| crystal | space group | system | theory | remark | result |
|---|---|---|---|---|---|
| tetragonal Au1 Se4 Sn3 | I4/mmm | - | ML-r2SCAN+rVV10 | - | shear modulus 22.9 GPa |
| Ti2TaO6 | P-421m | (110) surface, from the bulk band edges | ML-r2SCAN+U | - | ionization energy 5.24 eV |
| Cs2AuBi | P42/m | - | ML-r2SCAN | without LO-TO splitting | highest Γ-point phonon frequency 144 cm^-1 |
| tetragonal Cu1 Mo3 Zn4 | P4/mmm | (201) surface | ML-r2SCAN | - | r²SCAN adsorption energy of H -0.89 eV |